Surrogate-model predictions

ML-estimated r2SCAN+rVV10 gives P-6m2 WC(10-10) on Pm-3m KZnF3(110) (remark: this method failed a lab check: work of separation) an ideal work of separation (W_sep) of 0.74 J m⁻². ML-estimated r2SCAN+rVV10 gives monoclinic TaAs2(20-1) deposited on tetragonal K2PtCl4(001) (remark: this method failed a lab check: work of separation) an ideal work of separation (W_sep) of 0.23 J m⁻². ML-estimated r2SCAN+rVV10 gives cubic TbHg(100) deposited on face-centered cubic Pd(100) an ideal work of separation (W_sep) of 4.4 J m⁻². ML-estimated r2SCAN+rVV10 gives rhombohedral Th3N4(0001) deposited on wurtzite-stannite Cu2CdSiSe4(010) an ideal work of separation (W_sep) of 0.97 J m⁻².